Rough figures, taken from calculations and perturbed at random

approximate HSE06 predicts that a nearest-neighbor pair of Si substituting for Ge and P in place of one Ge atom in diamond-cubic Ge [Fd-3m] has a binding energy (positive if they attract) (P_Ge(+1) + Si_Ge(0) → P_Ge–Si_Ge(+1)) of 0.09 eV.